Ca9Al2Ga4Ge9 (I-42m) was studied in ML-r²SCAN, where its ωp,min equals 0.7 eV.

Co4Ni8Pt (C2/m) was studied in ML-r²SCAN, where its ωp,min equals 5.1 eV.